Surrogate-model predictions for materials that may not exist.

ML-DFT-r2SCAN run on EuHo2S4 (Pnma), neutral S vacancy, S-rich finished: defect formation enthalpy ΔHf = 4.8 eV
ML-DFT-HSE06 run on As16Se3 (R-3m) finished: predicted energy band gap = 0.0 eV
ML-DFT-r2SCAN run on ScLu₆LaTe₁₂ (P1̄) finished: shear modulus μ = 21 GPa
ML-DFT-HSE06 run on Hf₁₅CaO₃₁ (P1) finished: electronic part of the relative permittivity (εel) = 4.2
ML-r²SCAN+rVV10 run on WN(101̄0)/MgAl₂O₄(110) interface (remark: this method failed a lab check) finished: interface separation energy = 1.3 J/m2
ML-DFT-r2SCAN run on AuCuTaTi (P4mm) finished: shear modulus μ = 65 GPa
ML-r²SCAN with HSE06 band edges run on Ga₄ZnSb₄Te (P1), Zn vacancy (V_{Zn}), in the growth regime where the defect forms most readily (remark: further charges may be stable) finished: defect formation enthalpy with the Fermi energy at midgap = 0.5 eV
ML-r²SCAN+rVV10 run on NbAgS₃ (P1̄), neutral S vacancy (V_{S}), at the S-rich extreme finished: defect formation enthalpy ΔHf = 1.3 eV